Values estimated by a neural network for materials that may not exist.

Formula  Space group  Case  Method  Remark  Result
Sr$_2$InO$_3$I  Ima2  (010) facet  ML-r2SCAN+rVV10  -  ionization energy 5.98 eV
Ga6Sn3Sb2Te12Se3  P1  (11-1) surface, from the bulk band edges  ML-r2SCAN+rVV10  -  ionization energy 5.24 eV
Ca3(BO3)2  R-3c  interstitial Na  an ML model of the study of a defect (r2SCAN, against HSE06's band edges)  further charges may be stable  defect's formation energy in mid-gap, under the growth that favours it 1.51 eV
C$_4$H$_2$IN$_3$O$_2$  Pna2$_1$  -  ML-HSE06  -  estimated band gap 3.43 eV